Estimated by a model fitted to DFT

When Mo on C's site next to N on C's site in C (Fd-3m) is calculated with ML-predicted HSE06 (remark: shallow levels aren't counted), the acceptor ionization energy (-1/0) is 4.21 eV.
When Hf on In's site next to Sb on In's site in bixbyite In2O3 (Ia-3) is calculated with surrogate HSE06, the E_bind (neutral defects, > 0 is attractive) is -0.63 eV.
When the Ta-As pair (Ta_Ga–As_N) in alpha-GaN is calculated with ML-predicted HSE06, the E_bind ((As_N–Ta_Ga)⁰ from As_N⁰ + Ta_Ga⁰, > 0 is attractive) is 0.45 eV.
We ran surrogate HSE06 on the vacancy-Na pair (V_N–Na_Al) in wurtzite AlN and found that its E_bind ((Na_Al–V_N)⁻¹ from Na_Al⁻² + V_N⁺¹, > 0 is attractive) is 2.5 eV.
When the O-F pair (O_C–F_C) in 4H-SiC is calculated with estimated HSE06, the E_bind ((F_C–O_C)⁰ from F_C⁰ + O_C⁰, > 0 is attractive) is 1.57 eV.
When Sc on B's site next to a vacancy of N in h-BN (P63/mmc) is calculated with ML-estimated HSE06 (remark: shallow levels aren't counted), the transition level ε(0/+1) measured from the VBM is 2.72 eV.
When the Sb-In pair (Sb_Mo–In_Mo) in 2H-MoS₂ (P6₃/mmc, #194) is calculated with surrogate HSE06, the E_bind ((In_Mo–Sb_Mo)⁻³ from In_Mo⁻² + Sb_Mo⁻¹, > 0 is attractive) is -0.72 eV.
When Co migration by the interstitial mechanism in GeO2 (P3121) (α-quartz, charge +1) is calculated with surrogate HSE06, the migration barrier is 0.28 eV.
When the Na-Nb pair (Naᵢ–Nb_Hf) in monoclinic HfO₂ (P2₁/c, #14) is calculated with ML-predicted HSE06, the E_bind ((Nb_Hf–Naᵢ)⁰ from Nb_Hf⁻¹ + Naᵢ⁺¹, > 0 is attractive) is 0.53 eV.
We ran ML-estimated HSE06 on the Co-Au pair (Coᵢ–Au_Si) in diamond cubic Si (Fd3̄m, #227) and found that its E_bind (Fermi energy at the conduction band edge, > 0 is attractive) is 1.36 eV.
We ran surrogate HSE06 on Sn on Ga's site next to interstitial Zn in InGaZnO4 (P2/m) (an ordered alloy) and found that its E_bind ((Sn_Ga–Znᵢ)⁺³ from Sn_Ga⁺¹ + Znᵢ⁺², > 0 is attractive) is -0.95 eV.
We ran ML-estimated r²SCAN on Zn migration by the interstitial mechanism in Si3N4 (P63/m) (β-phase, charge +1) and found that its migration barrier is 0.12 eV.
We ran ML-HSE06 on diffusion of the La_Zn-V_Zn complex in zinc-blende ZnS (-1 charge state) and found that its migration barrier is 1.9 eV.
When the Mn-Ga pair (Mnᵢ–Ga_Zr) in monoclinic ZrO₂ is calculated with estimated HSE06 (remark: shallow levels aren't counted), the acceptor ionization energy (-1/0) is 3.9 eV.
We ran ML-predicted HSE06 on P on O's site next to interstitial H in wurtzite ZnO (P63mc) and found that its E_bind ((P_O–Hᵢ)⁺⁴ from P_O⁺³ + Hᵢ⁺¹, > 0 is attractive) is -0.76 eV.
When S on O's site next to interstitial Co in theta-Al2O3 (C2/m) is calculated with ML-predicted HSE06, the E_bind (Fermi energy at mid-gap, > 0 is attractive) is 0.2 eV.
When the vanadium interstitial next to substitutional P on the Te site in zinc-blende CdTe (F4̄3m, #216) is calculated with ML-predicted HSE06, the E_bind ((P_Te–vanadiumᵢ)⁺¹ from P_Te⁻¹ + vanadiumᵢ⁺², > 0 is attractive) is 0.96 eV.
We ran ML-predicted HSE06 on the Cl-vacancy pair (Clᵢ–V_La) in A-La₂O₃ (remark: shallow levels aren't counted) and found that its transition level ε(-3/-2) measured from the VBM is 3.27 eV.
We ran ML-predicted HSE06 on the vacancy-Ag pair (V_O–Ag_Si) in α-quartz SiO₂ (remark: shallow levels aren't counted) and found that its transition level ε(-2/-1) measured from the VBM is 4.92 eV.
We ran estimated HSE06 on the Cr-Te pair (Crᵢ–Te_O) in rutile (TiO₂) (remark: shallow levels aren't counted) and found that its transition level ε(+2/+3) measured from the VBM is 1.58 eV.
When interstitial Pt (Ptᵢ) diffusion in zinc-blende GaSb (neutral) is calculated with ML-HSE06, the migration barrier is 0.51 eV.
We ran ML-HSE06 on the Cd-Be pair (Cd_Be–Be_O) in wurtzite BeO and found that its E_bind ((Be_O–Cd_Be)⁺² from Be_O⁺² + Cd_Be⁰, > 0 is attractive) is 2.4 eV.
When the Cu-Sn pair (Cuᵢ–Sn_Al) in rhombohedral perovskite LaAlO₃ is calculated with ML-estimated HSE06, the E_bind ((Sn_Al–Cuᵢ)⁻¹ from Sn_Al⁰ + Cuᵢ⁻¹, > 0 is attractive) is 0.55 eV.
We ran surrogate HSE06 on B on Si's site next to Ge on Si's site in Si2N2O (Cmc21) and found that its E_bind ((B_Si–Ge_Si)⁰ from B_Si⁰ + Ge_Si⁰, > 0 is attractive) is 0.2 eV.